compound  space group  method  index of refraction n for 589 nm light
SrMnFeBr₅  C2/c, #15  ML-r2SCAN+U+rVV10 shifted to the HSE06 gap  1.87
Na₂SiTeO₆  Fm3̄m, #225  ML-r2SCAN shifted to the HSE06 gap  1.85
CaSn₃S₄  Cm, #8  ML-r2SCAN shifted to the HSE06 gap  4.12
Cs₈Mg₂Sn₃PbAu₄  Amm2, #38  ML-r2SCAN shifted to the HSE06 gap  3.34
C₁₈H₁₂ClN₂O₂Rh  P1̄, #2  ML-r2SCAN+rVV10 shifted to the HSE06 gap  2.18
TlBi₃Mo₃SO₁₄  Cm, #8  ML-r2SCAN shifted to the HSE06 gap  2.38
Nb2RuPtBi2  I-42d  ML-r2SCAN shifted to the HSE06 gap  6.23
YRbOS  P4/nmm, #129  ML-r2SCAN shifted to the HSE06 gap  2.01
LaScS₃  Pnma, #62  ML-r2SCAN shifted to the HSE06 gap  2.82
ZnGa2GeO6  C2/c  ML-r2SCAN shifted to the HSE06 gap  1.80
Sn₅(PrF₄)F₉  P2₁/c, #14  ML-r2SCAN+rVV10 shifted to the HSE06 gap  1.84
ZnVSbO₆  Pm, #6  ML-r2SCAN+U shifted to the HSE06 gap  2.41